Surrogate-model predictions

β-W(100)/cubic CaTe(100) stack | estimated r2SCAN+rVV10 (remark: this method failed a lab check: work of separation) | work of separation: 1.44 J/m²